Properties predicted by machine learning (not first-principles results)

| compound | symmetry | system | theory | remark | result |
|---|---|---|---|---|---|
| YZn (100) (Pm-3m)/MgF2 (110) (P42/mnm) stack | - | - | ML-r²SCAN+rVV10 with HSE06 band edges | this method failed a lab check | electron barrier 1.86 eV |
| Y2Cu9Pt8 | R-3m | - | ML-r2SCAN meta-GGA | - | phonon-limited resistivity at 300 K 18.8 μΩ cm |
| solid solution of scandium in aluminum at a temperature of 750 K | - | - | ML-r2SCAN meta-GGA | - | free energy of segregation to grain boundaries -0.36 eV |
| orthorhombic Y3Cu4Ge4 | No. 71 | - | ML-r2SCAN meta-GGA | - | plasma frequency 3.22 eV |
| crystalline AlN on amorphous ZrO2 | - | - | ML-r2SCAN meta-GGA | a learned potential made the glass | unrelaxed work of separation 3.13 J/m² |
| MgNi2Sn4 | Cmcm | (111) surface | ML-r²SCAN+rVV10 | - | surface energy 0.91 J/m2 |
| Ti3B4 (001) (Immm)/CdZnTe2 (100) (P-4m2) [zincblende (110)] interface, coincidence cell 2 | - | - | ML-r²SCAN+rVV10 | this method failed a lab check | work of separation 1.65 J/m² |
| Sr2TmNbO6 | Fm-3m | Tm on Sr's site | ML-r²SCAN with HSE06 band edges | further charges may be stable; 4f levels left out | transition level above valence band (+1/0) 4.11 eV |
| tetragonal Zr2NbFe3B6 | No. 123 | - | ML-r2SCAN meta-GGA | - | plasma frequency 2.34 eV |
| triclinic CaCdP2O7 | No. 1 | v_Cd⁰ defect, cadmium chemical potential at its upper limit | ML-r2SCAN meta-GGA | - | formation energy 7.01 eV |
| a-C0.57B0.38N0.05 (2.849 g/cm3) | - | - | ML-r²SCAN+rVV10 | a learned potential made the glass | Young's modulus 482 GPa |
| hexagonal NaLiCO3 | No. 189 | (21-30) surface plane | ML-r2SCAN meta-GGA | - | surface energy 0.51 J/m2 |